Estimates, from a fitted model

Each compound, then its ML-estimated band gap [electron volts]
Ta6VSb3O25 | 3.47
Ba₂Al₂Se₃Te₂ | 2.64
Ba6CoNbS8 | 1.35
Ho₃AlS₆ | 2.99
LiScHfS₄ (Imma, #74) | 2.16
Rb₀.₇Li₀.₃Cl | 8.11
Sn0.9Mg0.1Se (Fm-3m) | 0.62
BeCdSn₂As₄ | 0.76
CeTe₂Ag | 1.10
Cs₂GaAgCl₆ | 3.95
I₀.₆Br₀.₄ | 1.55
Mo0.9W0.1O2 | 1.07
CaRuPO₆ | 1.22
CaCl₂O₆ | 7.60
BiI0.96Ir0.04 | 0.30
La₂GaRuO₆ | 0.87